Machine-learning estimates, not calculations

compound  system  method  remark  E(-2/-1) - E_VBM [eV]
2H-WSe2  O in an interstitial position neighboring an Al dopant on a W site  ML-estimated HSE06  shallow levels aren't counted  0.75